These calculated values have been blurred a little, so none is exact

{"compound": "θ-Al2O3", "system": "Ca substituting Al and migrating via a Al vacancy, q = -4", "method": "approximate r2SCAN", "remark": "r2SCAN's barrier changed by +0.33 eV from the smaller supercell to the larger, so it may not be converged in the cell's size", "activation energy for migration (along [0 1 0]) [eV]": 2.83}
{"compound": "β-Si3N4", "system": "B in interstitial configuration carrying total charge +1", "method": "approximate r2SCAN", "migration barrier (along [0 0 1]) [eV]": 0.71}
{"compound": "bulk 2H-WS2", "system": "Fe interstitial in the 0 charge state, unpaired electrons: 2", "method": "approximate r2SCAN", "activation energy for migration (within the (0 0 1) plane) [eV]": 0.66}
{"compound": "SnO2", "space_group": "P42/mnm", "system": "vacancy-mediated Ta diffusion, rutile, on Sn's site, paired with a vacancy of Sn, charge -3", "method": "approximate HSE06", "migration barrier (along [0 0 1]) [eV]": 3.53}
{"compound": "GaP", "space_group": "F-43m", "system": "Y_Ga with a neighbouring V_Ga [-3], zinc-blende", "method": "approximate HSE06", "migration energy (in all three dimensions) [eV]": 2.37}
{"compound": "ZrO2", "system": "Ni interstitial in the 0 charge state, monoclinic", "method": "approximate r2SCAN", "migration barrier (within the (1 0 0) plane) [eV]": 1.07}
{"compound": "Si", "space_group": "Fd-3m", "system": "Sb atom at an interstitial site carrying total charge +1, diamond-cubic", "method": "approximate r2SCAN", "remark": "In r2SCAN a form with the displaced host atom further from the guest, or the host further rearranged, lies up to 0.3 eV below the lowest compact form", "migration barrier (in all three dimensions) [eV]": 0.76}
{"compound": "Ru", "system": "mobile interstitial B, hcp", "method": "approximate r2SCAN", "long-range migration barrier (along [0 0 1]) [eV]": 1.67}
{"compound": "SiC", "system": "vacancy-mediated N_C (V_C partner) in the +2 charge state, 4H, unpaired electrons: 1", "method": "approximate r2SCAN", "migration energy (within the (0 0 1) plane) [eV]": 4.44}
{"compound": "SrTiO3", "space_group": "I4/mcm", "system": "interstitial Pd diffusion, tetragonal, charge +2", "method": "approximate r2SCAN", "migration enthalpy (in all three dimensions) [eV]": 3.4}